Output of a DFT surrogate for materials that may not exist (not calculations)

(B<sub>2</sub>O<sub>3</sub>)<sub>0.818</sub>(GeO<sub>2</sub>)<sub>0.182</sub> glass
functional: ML-DFT-r2SCAN
remark: a learned potential made the glass
static dielectric constant: 3.72

BaCaGe2S6 (space group Pmn21)
functional: ML-r²SCANh
predicted energy band gap: 3.19 eV

Ni<sub>3</sub>Li<sub>2</sub>Na<sub>2</sub>Ba<sub>3</sub>F<sub>16</sub> (space group P321)
functional: ML-r²SCAN+U
electron effective mass: 25.5 m_0

AgMg2AlS4 (space group Pmn21), Ag and Mg on each other's sites, charge: 0
functional: ML-DFT-r2SCAN
site-exchange energy for two neighboring atoms: 0.53 eV

CuZn (110) on top of rutile-structured SiO<sub>2</sub> (100)
functional: ML-r²SCAN+rVV10 with HSE06 band edges
electron barrier height: 2.44 eV

MnSc<sub>6</sub>Hf<sub>6</sub>Na<sub>6</sub>Se<sub>26</sub> (space group P-62m)
functional: ML-r²SCAN+rVV10
ħω_p: 0.73 eV

crystalline Nb<sub>3</sub>WC<sub>4</sub> on top of a-HfO<sub>2</sub>, interfacial oxygen 7 nm⁻²
functional: ML-DFT-r2SCAN
remark: a learned potential made the glass
work per unit area to separate the interface without relaxation: 2.53 J m-2

La<sub>3</sub>Sb<sub>4</sub> (space group R-3)
functional: ML-DFT-r2SCAN
intrinsic resistivity at 300 K: 131 micro-ohm cm

Sc3Si5 on InAlAs2(110)
functional: ML-DFT-r2SCAN
specific interface energy γ<sub>i</sub>: 0.26 J m-2

Zn<sub>2</sub>CaAs<sub>2</sub> (space group P-3m1), Li on the Zn site
functional: ML-DFT-HSE06
remark: further charges may be stable
acceptor ionization energy (1-/0): 0.02 eV

Si<sub>0.75</sub>Sc<sub>0.25</sub>ON<sub>0.59</sub> glass
functional: ML-DFT-r2SCAN
remark: a learned potential made the glass
predicted bandgap with tail states: 3.13 eV

Pd<sub>3</sub>Y<sub>3</sub>Sb<sub>4</sub> (space group P-1), evaluated at temperature T = 300 K
functional: ML-DFT-r2SCAN
phonon thermal conductivity of the isotopically pure crystal: 1.44 W/m-K